A fitted model's guesses for possibly hypothetical materials (not first-principles results):

When Sb(0001) on LaScO3(010) (orthorhombic perovskite structure) is calculated with ML-r2SCAN+rVV10 with HSE06 band edges, the electron barrier is 2.94 eV.
We ran ML-r2SCAN with HSE06 band edges on the O-terminated diamond (110)/YIr<sub>2</sub> interface (remark: this method failed a lab check) and found that its electron barrier is 3.66 eV.
When the Si (110)/VCoSi interface is calculated with ML-r²SCAN, the interface energy is 1.51 J/m².
We ran ML-r2SCAN+rVV10 on bilayer TaOsSe<sub>4</sub> (remark: this method failed a lab check) and found that its work of separation is 0.356 J/m².
When orthorhombic Ti<sub>6</sub>IrPd<sub>5</sub> (space group Immm) is calculated with ML-r²SCAN, the shear modulus is 63 GPa.
When LaTl4CuTeMo2O14 (space group P-1) is calculated with ML-r²SCAN, the mean electron mass is 7.0 m_e.
When the monoclinic K<sub>2</sub>Mg<sub>4</sub>TiF<sub>14</sub>(1 0 0) surface (space group C2/m) is calculated with ML-r²SCAN, the adsorption energy of H2O by r2SCAN is -1.06 eV.
When a lithium-on-indium substitution (LiIn) in tetragonal InGaP<sub>2</sub> (space group I-42d) (in the growth environment that most promotes this defect) is calculated with ML-r2SCAN with HSE06 band edges (remark: further charges may be stable), the formation energy with Fermi level in mid gap is 1.24 eV.